Rough figures, taken from calculations and perturbed at random

- zinc-blende GaAs (space group F-43m), S_As-V_Ga pair: approximate HSE06 (remark: v_Ga can rearrange into a lower defect) fixed-charge binding energy for S_As(+1) + v_Ga(-2) → S_As–v_Ga(-1) 1.15 eV
- ZrSiO4, mobile interstitial La carrying total charge +3, zircon-type: approximate r2SCAN (remark: In r2SCAN a form with the displaced host atom further from the guest, or the host further rearranged, lies up to 0.2 eV below the lowest compact form) migration barrier (along [0 0 1]) 1.05 eV
- 2H-WSe2, niobium at a tungsten site paired with the tungsten vacancy: approximate HSE06 fixed-charge binding energy for Nb_W(-1) + v_W(0) + h⁺ → Nb_W–v_W(0) 0.63 eV
- θ-Al2O3, F substituting for O paired with a H interstitial: approximate HSE06 reaction energy gain for F_O(-1) + H_i(-1) → F_O–H_i(-2) 0.11 eV